- Li4Ag2Te3S15 [No. 58]: ML-DFT-r2SCAN hole eff. mass 1.6 mₑ
- KSnHfUO6 [No. 216], neutral vacant O site (Vac_O), O-rich regime: ML-DFT-r2SCAN energy of formation 5.6 eV
- titanium nitride (001)/SrO-terminated strontium titanate (001): ML-r²SCAN+rVV10 with HSE06 band edges electron injection barrier 0.1 eV
- titanium aluminide (101)/Si-terminated lanthanum oxyorthosilicate (010): ML-r²SCAN+rVV10 with HSE06 band edges electron injection barrier 1.6 eV